Estimated by a model fitted to DFT

crystal  functional  remark  result
Co$_2$MnGa (110) (Fm$\bar{3}$m) on an YScO$_3$ (001) (Pnma) substrate  surrogate r2SCAN+rVV10  this method failed a lab check: work of separation  work of separation (WoS) 2.09 J/m^2
Pb (100) (Fm$\bar{3}$m) on a Li$_2$S (110) (Fm$\bar{3}$m) substrate  surrogate r2SCAN+rVV10  this method failed a lab check: work of separation  work of separation (WoS) 0.39 J/m^2
P-3m1 Ge2As2Te5(0001) on P-3m1 CaZn2P2(0001)  surrogate r2SCAN+rVV10  -  work of separation (WoS) 0.5 J/m^2
Nb$_5$Te$_4$ (100) (I4/m) on a TaS$_2$ (0001) (P6$_3$/mmc) substrate  surrogate r2SCAN+rVV10  -  work of separation (WoS) 0.27 J/m^2
Be (10$\bar{1}$1) (P6$_3$/mmc) on a NdOCl (001) (P4/nmm) substrate  surrogate r2SCAN+rVV10  this method failed a lab check: work of separation  work of separation (WoS) 0.31 J/m^2
Be (0001) (P6$_3$/mmc) on a SrZrO$_3$ (010) (Pnma) substrate  surrogate r2SCAN+rVV10  this method failed a lab check: work of separation  work of separation (WoS) 1.26 J/m^2
Be (10$\bar{1}$1) (P6$_3$/mmc) on a Ga$_2$O$_3$ (100) (C2/m) substrate  surrogate r2SCAN+rVV10  this method failed a lab check: work of separation  work of separation (WoS) 0.95 J/m^2
R-3 ZnSnF6(01-12) on R-3 CaPdF6(01-12)  surrogate r2SCAN+rVV10  -  work of separation (WoS) 0.88 J/m^2
Mo$_2$B (211) (I4/mcm) on a Li (110) (Im$\bar{3}$m) substrate  surrogate r2SCAN+rVV10  -  work of separation (WoS) 2.28 J/m^2
V$_2$C (010) (Pbcn) on a NbP (001) (I4$_1$md) substrate  surrogate r2SCAN+rVV10  -  work of separation (WoS) 4.45 J/m^2
TiSi$_2$ (111) (Fddd) on a Mg$_2$SiO$_4$ (100) (Pnma) substrate  surrogate r2SCAN+rVV10  this method failed a lab check: work of separation  work of separation (WoS) 0.77 J/m^2
LaBO$_3$ (011) (Pnma) on a Xe (111) (Fm$\bar{3}$m) substrate  surrogate r2SCAN+rVV10  -  work of separation (WoS) 0.22 J/m^2
CuZn (110) on Pd$_2$Si (11$\bar{2}$1)  surrogate r2SCAN+rVV10  this method has passed no lab check, and failed one on pairs that react  interfacial cleavage energy 2.69 J/m^2
P6/mmm TiB2(0001) on P21/m Pt6Si5(001)  surrogate r2SCAN+rVV10  -  work of separation (WoS) 5 J/m^2
Zr(0001) on LaOBr(001) (matlockite structure)  surrogate r2SCAN+rVV10  this method failed a lab check: a work of adhesion's change between two substrates  interfacial cleavage energy 0.8 J/m^2
Im-3m Fe(110) on Pa-3 MgTe2(110)  surrogate r2SCAN+rVV10  this method failed a lab check: work of separation  work of separation (WoS) 1.87 J/m^2
Pm-3m YPt3(100) on Pna21 ZnGeN2(100)  surrogate r2SCAN+rVV10  this method failed a lab check: work of separation  work of separation (WoS) 2.57 J/m^2
Mo$_3$B$_2$ (110) (P4/mbm) on a Ho$_2$O$_3$ (110) (Ia$\bar{3}$) substrate  surrogate r2SCAN+rVV10  this method failed a lab check: work of separation  work of separation (WoS) 2.18 J/m^2
KAlF$_4$ (001) (P4/mbm) on a MgS (100) (Fm$\bar{3}$m) substrate  surrogate r2SCAN+rVV10  -  work of separation (WoS) 0.19 J/m^2
YGe (010) (Cmcm) on a BaTiO$_3$ (110) (P4mm) substrate  surrogate r2SCAN+rVV10  this method failed a lab check: work of separation  work of separation (WoS) 1.47 J/m^2
Be (0001) (P6$_3$/mmc) on a ZrPtGe (101) (Pnma) substrate  surrogate r2SCAN+rVV10  -  work of separation (WoS) 3.19 J/m^2
Ti$_3$SiC$_2$ (0001) (P6$_3$/mmc) on a HfB$_2$ (10$\bar{1}$1) (P6/mmm) substrate  surrogate r2SCAN+rVV10  -  work of separation (WoS) 4.18 J/m^2
Bi$_4$Se$_3$ (0001) (R$\bar{3}$m) on a Si$_3$N$_4$ (10$\bar{1}$0) (P6$_3$/m) substrate  surrogate r2SCAN+rVV10  this method failed a lab check: work of separation  work of separation (WoS) 0.97 J/m^2
YPo (100) (Fm$\bar{3}$m) on a Ti$_2$AlC (0001) (P6$_3$/mmc) substrate  surrogate r2SCAN+rVV10  -  work of separation (WoS) 2.04 J/m^2